Estimated by a model fitted to DFT

| formula | theory | remark | ideal work of separation (W_sep) [J/m²] |
|---|---|---|---|
| zircon-type TbAsO₄ (100)/half-Heusler YPtSb (110) | ML-r2SCAN+rVV10 | - | 1.41 |
| cubic LaTe (100)/monoclinic Y₂SiO₅ (101̄) | ML-r2SCAN+rVV10 | this method failed a lab check: work of separation | 1.19 |